A machine-learned model estimated all of the following values to approximate the stated functional; they are not calculations or measurements. Some random noise has been added.

Surrogate HSE06 hybrid DFT interstitial detachment energy (cost of moving the added interstitial far from the cluster, all species neutral) for an interstitial Mo atom trapped by a vacancy with three Al on neighbouring lattice sites in germanium: 2.7 eV.
The binding energy (positive if they attract) (between neutral defects) for a pair made of substitutional Pd on the Ge site and substitutional Li on the Ge site in zinc-blende SiGe (F-43m, ordered alloy structure), according to surrogate HSE06 hybrid DFT, is 0.69 eV.
Here the interstitial trapping energy (energy before capture minus energy after, neutral charge states throughout) for one Sc atom in an interstitial position held at the vacancy-centred Zn2V cluster in diamond cubic Si (Fd-3m) is given by surrogate HSE06 hybrid DFT as about 3.2 eV.
Evaluating the E_b (neutral defects, energy released on pairing) for interstitial Ru next to interstitial Ru in diamond-cubic Ge (Fd-3m) with surrogate HSE06 hybrid DFT gives about 1.3 eV.
The binding energy of the complex for neutral pair from neutral constituents (isolated defects minus complex) for an Al–Be defect pair (Al_{Si}–Be_{Si}) in diamond cubic Si, according to surrogate HSE06 hybrid DFT, is 0.4 eV.
The value we adopt for the surrogate HSE06 hybrid DFT binding energy of the complex (neutral defects, > 0 is attractive) of a substitutional Fe atom paired with a substitutional vanadium atom in Si is 2.49 eV.
For the total association energy (energy released when the vacancy and all dopants come together, all species neutral) for the TeMg3V cluster in diamond cubic Si (Fd-3m), the surrogate HSE06 hybrid DFT value is 7.33 eV.
If you need the interstitial trapping energy for the defect in diamond-cubic Ge made by adding a single Co interstitial to the dopant-decorated vacancy Mg3V (remark: all defects neutral), surrogate HSE06 hybrid DFT gives about 2.07 eV.
Property: interstitial trapping energy; system: interstitial H trapped by a complex of one vacancy and two Sb on adjoining lattice sites in Si-I (remark: all defects neutral); surrogate HSE06 hybrid DFT value: about 2.6 eV.
Method: surrogate HSE06 hybrid DFT; property: binding energy (positive if they attract) (between neutral defects); structure: As on Si's site next to Be on Si's site in diamond cubic Si (Fd-3m); value: 1.78 eV.
Density functional theory with surrogate HSE06 hybrid DFT puts the pairing energy (positive if bound) for neutral pair from neutral constituents for the vacancy–Zr complex ($\mathrm{V_{Si}}$–$\mathrm{Zr_{Si}}$) in zincblende Si$_{0.5}$Ge$_{0.5}$ (F$\bar{4}$3m, No. 216, alloy with ordered site occupancy) at about 2.7 eV.
Question: For Nb on a lattice site paired with interstitial Na in diamond-cubic Ge (Fd-3m), what is the complex binding energy for neutral defects (energy cost of separating the pair) in surrogate HSE06 hybrid DFT? Answer: 0.89 eV.
